Estimates, from a fitted model

Columns: ML-estimated thermal conductivity [W/(m K)]; ML-estimated elastic modulus [gigapascals]; ML-estimated formation energy [eV/atom]; ML-estimated compression modulus [GPa]
Ca3H2Mo2O10 | 2.9, 74, -2.47, 59
Cd0.5Zn0.26S0.5Se0.74 | 1.1, 52, -0.56, 52
Ca4ErBi3O10 | 1.3, 90, -2.50, 67
LaNiSeO | 2.6, 100, -2.12, 84
AsCrTe3 | 1.4, 47, -0.22, 33.8
cesium mercury chloride Cs4HgCl6 | 0.38, 14, -1.89, 13.1
AsSbSnZn | 2.6, 69, -0.17, 59
hafnium nickel phosphide Hf6Ni20P13 | 7.3, 230, -0.84, 195